Output of a DFT surrogate for possibly hypothetical materials.

[ML-HSE06 + SOC] Zn0.8125Cd0.1875S0.75Se0.25/In0.375Al0.625P grown on GaAs(001) (remark: this method failed a lab check): hole barrier from Zn0.8125Cd0.1875S0.75Se0.25 into In0.375Al0.625P = -0.50 eV
[ML-r²SCAN with HSE06 band edges] Ca5CdO6 [#12], cadmium-on-calcium antisite defect (Cd_Ca), under the most favorable growth conditions for the defect (remark: further charges may be stable): defect formation energy at mid-gap = 0.12 eV
[ML-r²SCAN] crystalline Mo3VC4 on amorphous HfO2 with 2 O/nm² between them (remark: a learned potential made the glass): unrelaxed interfacial separation energy per unit area = 2.78 J/m²
[ML-r²SCAN+rVV10 with HSE06 band edges] Cmc21 K2Se3(110) on P-3m1 HfS2(0001): hole barrier from K2Se3 into HfS2 = 1.17 eV
[ML-r²SCAN] Y3TaBeCr6Cu2S17 [P63]: modulus of rigidity = 42.8 GPa
[ML-HSE06 + SOC] In0.9375Ga0.0625As/In0.9375Ga0.0625P grown on InP(110) (remark: this method failed a lab check): hole barrier from In0.9375Ga0.0625As into In0.9375Ga0.0625P = 0.61 eV
[ML-r²SCAN] YGe3N5 (10-1) surface [#4], from the bulk band edges: E_vac − E_VBM = 5.62 eV
[ML-r²SCAN] TlTi2S4 [#227]: K_0 = 65 GPa
[ML-r²SCAN] CuIn2AsTe2 [#121]: enthalpy of formation = -0.37 eV per atom
[ML-r²SCAN] Tb4GeSi3 [#25] (remark: without LO-TO splitting): highest-frequency Γ mode without LO–TO splitting = 339 1/cm
[ML-r²SCAN with HSE06 band edges] ScVO2(SeO3)2 [#14], substitutional magnesium on the scandium site (Mg_Sc) (remark: further charges may be stable): charge-state transition level (0/-1) referenced to the VBM = 1.10 eV
[ML-r²SCAN] OsTa–a-HfO2 interface, interfacial oxygen 4.5 nm⁻² (remark: a learned potential made the glass): unrelaxed interfacial separation energy per unit area = 3.48 J/m²
[ML-r²SCAN] HfTi2Pd9Au12 [#71]: Drude plasma energy ħΩ_p = 3.43 eV
[ML-r²SCAN+rVV10 with HSE06 band edges] cobalt(10-10)–monolayer α-In2Se3 (octahedral indium down) interface (remark: this method failed a lab check): Schottky barrier Φ_n = -0.16 eV
[ML-r²SCAN] CaGa6Al [#123]: modulus of rigidity = 18.7 GPa
[an ML model of the study of a defect (r²SCAN, against HSE06's band edges)] SrMg2O3 [#71], nickel at an interstitial site (Ni_i) (remark: further charges may be stable): defect formation energy at mid-gap under the most favorable growth conditions = 3.30 eV